Estimates for ideal, clean interfaces

W (110)–LiF (110) (rock salt structure) interface by ML-estimated r2SCAN+rVV10 (remark: this method failed a lab check: a work of adhesion's change between two substrates) → ideal work of separation (W$_{sep}$) 0.7 J m-2
C40 TaGe$_2$ (10-10) deposited on hexagonal Hf$_5$Al$_3$N (10-10) by ML-estimated r2SCAN+rVV10 → separation work 3 J m-2
C15 LuIr$_2$ (111) deposited on trigonal SrMg$_2$N$_2$ (0001) by ML-estimated r2SCAN+rVV10 (remark: this method failed a lab check: work of separation) → separation work 2 J m-2
cubic Mo$_3$Ge (100) deposited on C15 YNi$_2$ (100) by ML-estimated r2SCAN+rVV10 → separation work 4.3 J m-2
cubic PtAl (111) deposited on rhombohedral RbSmO$_2$ (0001) by ML-estimated r2SCAN+rVV10 (remark: this method failed a lab check: work of separation) → separation work 0.7 J m-2
hexagonal Be (0001) deposited on cubic V$_3$Si (100) by ML-estimated r2SCAN+rVV10 → separation work 3.4 J m-2
tetragonal WSi$_2$ (101) deposited on antifluorite Be$_2$C (111) by ML-estimated r2SCAN+rVV10 (remark: this method failed a lab check: work of separation) → separation work 1.2 J m-2
orthorhombic Zr$_3$AlN (001) deposited on hexagonal Ru$_2$B$_3$ (10-11) by ML-estimated r2SCAN+rVV10 → separation work 4.3 J m-2
tetragonal Ti$_2$N (111) deposited on orthorhombic InPO$_4$ (112) by ML-estimated r2SCAN+rVV10 (remark: this method failed a lab check: work of separation) → separation work 2.8 J m-2
cubic ZrB$_{12}$ (100) deposited on hexagonal Pm (0001) by ML-estimated r2SCAN+rVV10 → separation work 3.5 J m-2
I4/mmm Pa(101) on Ccce AuSn4(001) by ML-estimated r2SCAN+rVV10 → separation work 2.5 J m-2
cubic ZrRu (100) deposited on cubic YIr$_2$ (100) by ML-estimated r2SCAN+rVV10 → separation work 4.6 J m-2
tetragonal Nb$_3$B$_2$ (110) deposited on tetragonal TiSb$_2$ (110) by ML-estimated r2SCAN+rVV10 → separation work 3 J m-2
body-centered tetragonal In (001) deposited on half-Heusler LiZnN (110) by ML-estimated r2SCAN+rVV10 (remark: this method failed a lab check: work of separation) → separation work 1 J m-2
hexagonal Mo$_2$GaC (10-10) deposited on orthorhombic Ag$_2$GeS$_3$ (010) by ML-estimated r2SCAN+rVV10 (remark: this method failed a lab check: work of separation) → separation work 1.1 J m-2
Pm-3m YPd3(110) on P-6m2 WC(10-10) by ML-estimated r2SCAN+rVV10 → separation work 3.5 J m-2
C15 MgCu$_2$ (100) deposited on cubic RbBr (100) by ML-estimated r2SCAN+rVV10 (remark: this method failed a lab check: work of separation) → separation work 0.6 J m-2
trigonal IrGe$_4$ (0001) deposited on 4H SiC (0001)A by ML-estimated r2SCAN+rVV10 (remark: this method failed a lab check: work of separation) → separation work 4.2 J m-2
hexagonal Cd (10-10) deposited on β′-NbRu (101) by ML-estimated r2SCAN+rVV10 → separation work 2.7 J m-2
D03 Fe$_3$Al (100) deposited on InSe (0001) (P-6m2) by ML-estimated r2SCAN+rVV10 (remark: this method failed a lab check: work of separation) → separation work 1.7 J m-2
rhombohedral KNdS$_2$ (10-14) deposited on kesterite Cu$_2$ZnGeTe$_4$ (001) by ML-estimated r2SCAN+rVV10 → separation work 0.8 J m-2
monoclinic Pt$_3$Si (10-1) deposited on trigonal SnS$_2$ (0001) by ML-estimated r2SCAN+rVV10 (remark: this method failed a lab check: work of separation) → separation work 0.6 J m-2
I4/mmm Pt2Si(100) on Fm-3m BaS(100) by ML-estimated r2SCAN+rVV10 (remark: this method failed a lab check: work of separation) → separation work 0.9 J m-2
Im-3m K(110) on I-42d CdSnAs2(110) by ML-estimated r2SCAN+rVV10 (remark: this method failed a lab check: work of separation) → separation work 1.2 J m-2
Fm-3m TbAs(100) on Pm-3m BaZrO3(110) by ML-estimated r2SCAN+rVV10 (remark: this method failed a lab check: work of separation) → separation work 0.9 J m-2
CoAl (110)–VSi-terminated V$_3$Si (001) (A15 structure) interface by ML-estimated r2SCAN+rVV10 (remark: this method has passed no lab check, and failed one on pairs that react) → ideal work of separation (W$_{sep}$) 4.4 J m-2
orthorhombic InS (100) deposited on orthorhombic BaTiO$_3$ (010) by ML-estimated r2SCAN+rVV10 → separation work 0.6 J m-2
Bi (0001)–Ti-terminated Ti$_2$GaC (0001) (211 MAX structure) interface by ML-estimated r2SCAN+rVV10 (remark: this method has passed no lab check, and failed one on pairs that react) → ideal work of separation (W$_{sep}$) 2.2 J m-2
P4/mbm V3B2(201) on P213 ZrOS(110) by ML-estimated r2SCAN+rVV10 (remark: this method failed a lab check: work of separation) → separation work 2.5 J m-2
hexagonal LaGa$_2$ (0001) deposited on β-W (111) by ML-estimated r2SCAN+rVV10 → separation work 4.7 J m-2
tetragonal Nb$_3$Si$_2$ (100) deposited on orthorhombic SrGd$_2$O$_4$ (001) by ML-estimated r2SCAN+rVV10 (remark: this method failed a lab check: work of separation) → separation work 2 J m-2
R-3m NaErS2(10-14) on Pnnm In4Se3(100) by ML-estimated r2SCAN+rVV10 → separation work 0.8 J m-2